Surrogate-model predictions

| Compound | Symmetry | Case | Theory | Remark | Result |
|---|---|---|---|---|---|
| B1 MgO | - | Ca on Mg's site next to N on O's site | surrogate HSE06 | shallow levels aren't counted | transition level above valence band (+1/0) 1.11 eV |
| wurtzite ZnO | - | Hf at a site normally held by Zn and a single Sn atom replacing Zn on neighbouring sites | ML-HSE06 | - | binding energy (positive if they attract) (Hf_Zn(+2) + Sn_Zn(+1) → Hf_Zn–Sn_Zn(+3)) -0.9 eV |
| crystalline InGaZnO4, with Ga and Zn ordered in rows | - | 1NN complex of the H interstitial with Ti on the In sublattice | ML-predicted HSE06 | - | binding energy at E_F = the conduction band's bottom -0.19 eV |
| orthorhombic Si2N2O | - | complex of O at a site normally held by N and a single Mo atom replacing Si at nearest-neighbour separation | estimated HSE06 | shallow levels aren't counted | -1/-2 thermodynamic level (from VBM) 5.88 eV |
| HfO2 | Pca21 | Mn_Hf-Si_Hf pair | estimated HSE06 | shallow levels aren't counted | location of ε(-1/-2) above the valence band edge 3.12 eV |
| BeO | - | +4 state of Ti interstitial, wurtzite | estimated HSE06 | - | migration barrier 2.45 eV |
| hafnon (HfSiO4) | - | Al on Si's site next to B on Si's site | surrogate HSE06 | shallow levels aren't counted | E(-1/-2) − E_VBM 1.69 eV |
| MoS2 | - | W in interstitial configuration [+4], bulk 2H | surrogate HSE06 | - | migration barrier 1.44 eV |
| h-BN | - | As in place of one B atom paired with B replacing a N atom | ML-predicted HSE06 | - | energy released by the reaction As_B(0) + B_N(-2) → As_B–B_N(-2) 2.46 eV |
| 4H-SiC | - | Cl on C's site next to Sc on Si's site | ML-HSE06 | - | binding energy in the neutral charge state 3.44 eV |
| wurtzite GaN | - | nearest-neighbor pair of interstitial Li and a Be atom at an interstitial site | estimated HSE06 | shallow levels aren't counted | transition level above valence band (+3/+1) 2.88 eV |
| zinc-blende GaAs | - | Na on Ga's site next to interstitial Li | estimated HSE06 | - | binding energy for E_F pinned at mid-gap 0.83 eV |
| Ge | Fd-3m | Ba interstitial in the +2 charge state, diamond-cubic | ML-estimated HSE06 | - | migration barrier 1.45 eV |
| α-Al2O3 | - | In_Al-Sn_Al complex | ML-predicted HSE06 | - | complex binding energy, In_Al(-2) + Sn_Al(-1) → In_Al–Sn_Al(-3) 0.1 eV |
| zinc-blende AlAs | - | nearest-neighbour configuration of Ge at a site normally held by Al and Be occupying one Al site | surrogate HSE06 | - | complex binding energy with E_F at the valence band's top 0.36 eV |
| cubic Y2O3 | Ia-3 | nearest-neighbour pair of substitutional Hf on the Y site and the C-on-O substitution | estimated HSE06 | shallow levels aren't counted | ε(+1/0) − E_V 3.02 eV |